ML estimates for real and hypothetical materials (not first-principles results)

ML-DFT (r2SCAN) run on SrO-La2O3-ZrO2 glass (26.6 mol% La2O3 and 12.7 mol% ZrO2, balance SrO) (remark: a learned potential made the glass) finished: static dielectric constant ε0 = 19.6
ML-DFT (r2SCAN) run on amorphous Si41Nb28Ta26Pb5 oxide (remark: a learned potential made the glass) finished: static dielectric constant ε0 = 11.0
ML-DFT (r2SCAN) run on Al2O3-Y2O3-SrO glass (27.6 mol% SrO and 26.7 mol% Y2O3, balance Al2O3) (remark: a learned potential made the glass) finished: static dielectric constant ε0 = 12.1
ML-DFT (r2SCAN) run on amorphous Ga44Zn44In12 oxide (remark: a learned potential made the glass) finished: static dielectric constant ε0 = 12.5